Estimated by a model fitted to DFT

## m-HfO$_{2}$, H$_{\mathrm{i}}$-Ti$_{\mathrm{Hf}}$
ML-DFT-HSE06 results
binding energy (positive if they attract) (between neutral defects): 2.28 eV